Learned estimates of DFT results for real and hypothetical materials (not calculations):

Calculations on Nb14PdSn (space group Cmmm) with ML-r²SCAN yield a figure of merit ρλ along the optimal transport axis of 7 ×10⁻¹⁶ Ω m².

Calculations on V3C2 (space group P63/mmc) with ML-r²SCAN yield a bandwidth of hyperbolic dispersion of 0.00 eV.

Calculations on Ba3NiTa2O9 (space group P-3m1) with ML-r²SCAN+U yield an estimated hydrostatic deformation potential of the lowest direct gap (dE/d ln V) of 1.3 eV.

Calculations on C14H15MgNO2 (space group P21) with ML-HSE06 yield an estimated min. direct gap of 3.7 eV.